Estimates, from a fitted model

For each compound: ML-estimated bulk modulus [GPa]; ML-estimated volume per atom [Å³]; ML-estimated Debye temperature [K]
CsEuMn4As4 = 32.5 24 215
LaSbSe2S = 47.0 27 211
Mg2N = 84 14.3 572
K3PdF5 = 33.4 17.2 285
Mg1.09Fe1.91O4 = 167 10.5 614
Hf2Au0.95Ag0.05 = 141 20 246
As0.12P1.88O5 = 44.9 12.4 501
tetragonal Ca0.2Sr0.8Co1.96As2 (I4/mmm) = 65 18.2 270
Li1.9Nd0.1AgSn2 = 46.0 21 241
SiTe = 31.6 27 222
Nb0.97Zr0.03C0.964 = 296 11.1 776
MgAu2Cl8 = 12.7 26 138
cubic Ta3Ni2Si (P4_132) = 243 14.3 374
DyPd2In2 (P-3m1) = 98 20 204
Co1.02Ta2.91Nb0.09S6 = 98 17.1 310
TbMgBiMo3S5 = 88 19.9 278